Surrogate-model predictions

ML-predicted r²SCAN+rVV10 gives the I4/m Ti<sub>5</sub>Te<sub>4</sub>(110)/C2/m SrBi<sub>2</sub>O<sub>4</sub>(100) interface (remark: this method failed a lab check: work of separation) a work of separation of 0.3 J/m². ML-predicted r²SCAN+rVV10 predicts that the P6<sub>3</sub>/mcm Hf<sub>5</sub>Ge<sub>3</sub>(10-10)/Pnma SrRuO<sub>3</sub>(010) interface has a work of separation of 4.9 J/m². ML-predicted r²SCAN+rVV10 predicts that the Pnma Cr<sub>3</sub>C(010)/P6<sub>3</sub>/mmc CuS(0001) interface has a work of separation of 4.1 J/m². ML-predicted r²SCAN+rVV10 predicts that Ba(110) bonded to B-ended W<sub>2</sub>B(001) (remark: this method has passed no lab check, and failed one on pairs that react) has a work of separation of 2.2 J/m². ML-predicted r²SCAN+rVV10 gives In(101) bonded to B-ended ScB<sub>2</sub>(0001) (remark: this method has passed no lab check, and failed one on pairs that react) a work of separation of 2.4 J/m². ML-predicted r²SCAN+rVV10 gives Pm-3m HoRh(110) on Pm-3m LuPd(111) a work of separation of 2.6 J/m². ML-predicted r²SCAN+rVV10 gives the P4<sub>1</sub>32 Nb<sub>3</sub>Al<sub>2</sub>C(110)/Pnma ScAlO<sub>3</sub>(100) interface (remark: this method failed a lab check: work of separation) a work of separation of 1.9 J/m². ML-predicted r²SCAN+rVV10 gives the R-3m LiPb(10-11)/I4/mcm W<sub>5</sub>Si<sub>3</sub>(100) interface a work of separation of 2 J/m². ML-predicted r²SCAN+rVV10 predicts that CuPd(110) on SrVO3(110) (cubic perovskite structure) (remark: this method has passed no lab check, and failed one on pairs that react) has a work of separation of 1.3 J/m². ML-predicted r²SCAN+rVV10 predicts that Re(0001) bonded to rutile-structured SiO<sub>2</sub>(100) (remark: this method failed a lab check: a work of adhesion's change between two substrates) has a work of separation of 0.5 J/m². ML-predicted r²SCAN+rVV10 gives the F-43m GaAs(110)/Pnma LaGaO<sub>3</sub>(001) interface a work of separation of 1.4 J/m². ML-predicted r²SCAN+rVV10 gives Im-3m Na(110) on P6/mmm LaGa2(10-11) a work of separation of 1 J/m². ML-predicted r²SCAN+rVV10 gives the Fm-3m BaF<sub>2</sub>(110)/R-3m KPrS<sub>2</sub>(10-14) interface a work of separation of 0.6 J/m². ML-predicted r²SCAN+rVV10 predicts that the Fd-3m NdPt<sub>2</sub>(110)/P4<sub>2</sub>/nmc Nb<sub>4</sub>O<sub>5</sub>(100) interface has a work of separation of 3.4 J/m². ML-predicted r²SCAN+rVV10 predicts that the Fm-3m Co(111)/Pm-3m FeNi<sub>3</sub>(110) interface has a work of separation of 4.2 J/m². ML-predicted r²SCAN+rVV10 predicts that the C2/m PaOBr<sub>3</sub>(10-1)/R-3m NaInS<sub>2</sub>(10-14) interface has a work of separation of 0.2 J/m². ML-predicted r²SCAN+rVV10 predicts that Pm-3m ScPt3(100) on P-6m2 NbN(10-10) has a work of separation of 3.4 J/m². ML-predicted r²SCAN+rVV10 predicts that the Pbcn V<sub>2</sub>C(111)/P2/c InNbO<sub>4</sub>(11-1) interface (remark: this method failed a lab check: work of separation) has a work of separation of 2.9 J/m². ML-predicted r²SCAN+rVV10 gives the Cmcm YBO<sub>3</sub>(100)/P-3m1 CaMg<sub>2</sub>N<sub>2</sub>(10-11) interface a work of separation of 1.3 J/m². ML-predicted r²SCAN+rVV10 gives Ce(001) on MoN(0001) (δ-MoN structure) (remark: this method has passed no lab check, and failed one on pairs that react) a work of separation of 4.2 J/m². ML-predicted r²SCAN+rVV10 gives Fm-3m Pt(100) on F-43m ZnS(110) (remark: this method failed a lab check: work of separation) a work of separation of 1.9 J/m². ML-predicted r²SCAN+rVV10 gives the P4<sub>2</sub>/mnm RuO<sub>2</sub>(110)/C2/m Ca<sub>3</sub>V<sub>2</sub>O<sub>8</sub>(100) interface (remark: this method failed a lab check: work of separation) a work of separation of 0.8 J/m². ML-predicted r²SCAN+rVV10 gives Pm-3m VTc(100) on I-4 ZnAl2Se4(001) (remark: this method failed a lab check: work of separation) a work of separation of 2.3 J/m². ML-predicted r²SCAN+rVV10 predicts that F-43m GaP(110) on P21/c LaTaO4(001) has a work of separation of 0.9 J/m².